Within ML-HSE06 on a learned potential's paths, vacancy-mediated Ir self-diffusion in Gd₆IrO₁₂ (space group R-3, no. 148) (ion charge: 3, path: the easiest) is found to have a migration barrier Em of 2.58 eV.
Within ML-HSE06 on a learned potential's paths, Sr migration by the vacancy mechanism in Sr4PbO6 (space group R-3c) (charge: 1, path: the easiest) is found to have a migration barrier Em of 1.25 eV.
O migration by the vacancy mechanism in Gd2Ta2TiNbInO12 (space group P-31c) (charge: -2, path: the easiest) was studied in ML-HSE06 on a learned potential's paths, where its migration barrier Em equals 0.86 eV.
Within ML-r2SCAN on a learned potential's paths, O migration by the vacancy mechanism in BiNi8O7 (space group Ima2) (path: the easiest) is found to have a migration barrier Em of 1.29 eV.
Within ML-HSE06 on a learned potential's paths, vacancy-mediated O self-diffusion in Hf₃SiO₈ (space group P-1, no. 2) (ion charge: -2, path: the easiest) is found to have a migration barrier Em of 0.74 eV.
Sc migration by the interstitial mechanism in Ba3Sc2WO9 (space group P-3m1) (charge: 2, path: the easiest) was studied in ML-HSE06 on a learned potential's paths, where its migration barrier Em equals 1.40 eV.
Within ML-r2SCAN on a learned potential's paths, Au migration by the vacancy mechanism in Au (space group Fm-3m) (path: the easiest) is found to have a migration barrier Em of 0.54 eV.
Within ML-r2SCAN on a learned potential's paths, vacancy-mediated O self-diffusion in radium carbonate (space group Pnma, no. 62) (ion charge: -2, path: the easiest) is found to have a migration barrier Em of 0.58 eV.
Within ML-HSE06 on a learned potential's paths, vacancy-mediated Ba self-diffusion in Ba₃In₆As₄Se₅S₉ (space group P-1, no. 2) (ion charge: 1, path: the easiest) is found to have a migration barrier Em of 1.18 eV.
Within ML-HSE06 on a learned potential's paths, migration of the Al interstitial in ordered AlAs₀.₈₇₅P₀.₁₂₅ (space group F-43m, no. 216) (ion charge: 3, path: the easiest) is found to have a migration barrier Em of 1.34 eV.
Vacancy-mediated O self-diffusion in Lu(IO₃)₃ (space group P2₁/c, no. 14) (ion charge: -2, path: the easiest) was studied in ML-HSE06 on a learned potential's paths, where its migration barrier Em equals 0.71 eV.
Within ML-r2SCAN on a learned potential's paths, vacancy-mediated O self-diffusion in strontium titanate (space group Pnma, no. 62) (ion charge: -2, path: the easiest) is found to have a migration barrier Em of 0.48 eV.
Within ML-r2SCAN on a learned potential's paths, vacancy-mediated Au self-diffusion in BiPdAu₂ (space group Pm-3m, no. 221) (path: the easiest) is found to have a migration barrier Em of 0.37 eV.
Within ML-HSE06 on a learned potential's paths, vacancy-mediated B self-diffusion in BYS₃ (space group Pnma, no. 62) (ion charge: 3, path: the easiest) is found to have a migration barrier Em of 1.04 eV.
Within ML-HSE06 on a learned potential's paths, Mg migration by the vacancy mechanism in MgSi4O9 (space group P-6c2) (charge: 2, path: the easiest) is found to have a migration barrier Em of 1.71 eV.
Be migration by the interstitial mechanism in Cd3BeSe4 (space group I-42m) (charge: 2, path: the easiest) was studied in ML-r2SCAN on a learned potential's paths, where its migration barrier Em equals 1.02 eV.
Ag migration by the vacancy mechanism in Si3Ag10Ge2S15 (space group Cmc21) (charge: 1, path: the easiest) was studied in ML-r2SCAN on a learned potential's paths, where its migration barrier Em equals 0.34 eV.
Within ML-r2SCAN on a learned potential's paths, vacancy-mediated O self-diffusion in arsenic dioxide (space group C2/c, no. 15) (ion charge: -2, path: the easiest) is found to have a migration barrier Em of 0.70 eV.
Vacancy-mediated N self-diffusion in Hf₂ON₂ (space group Ibca, no. 73) (ion charge: 1, path: the easiest) was studied in ML-r2SCAN on a learned potential's paths, where its migration barrier Em equals 2.05 eV.
Within ML-HSE06 on a learned potential's paths, Zn migration by the interstitial mechanism in ZnGeP2 (space group I-42d) (charge: 2, path: the easiest) is found to have a migration barrier Em of 0.41 eV.
Within ML-r2SCAN on a learned potential's paths, In migration by the interstitial mechanism in Al5In15SiGe3 (space group C2/m) (path: the easiest) is found to have a migration barrier Em of 0.27 eV.
Migration of the P interstitial in ZrIrP (space group Pnma, no. 62) (path: the easiest) was studied in ML-r2SCAN on a learned potential's paths, where its migration barrier Em equals 1.52 eV.
Vacancy-mediated Zn self-diffusion in Cs₂ZnTe₂ (space group Pmna, no. 53) (ion charge: 1, path: the easiest) was studied in ML-r2SCAN on a learned potential's paths, where its migration barrier Em equals 0.98 eV.
Within ML-HSE06 on a learned potential's paths, O migration by the vacancy mechanism in La7TlO12 (space group C2/c) (charge: -2, path: the easiest) is found to have a migration barrier Em of 0.82 eV.